Estimated by a model fitted to DFT

According to surrogate r2SCAN+rVV10, the Bi2Te2Se(0001) (R-3m)/FeGa3(111) (P42/mnm) interface has a work per unit area to separate the interface into two free surfaces of 0.7 J m⁻².
At the surrogate r2SCAN+rVV10 level, the Cu(111) (Fm-3m)/Bi(01-15) (R-3m) interface shows a work per unit area to separate the interface into two free surfaces of 1.5 J m⁻².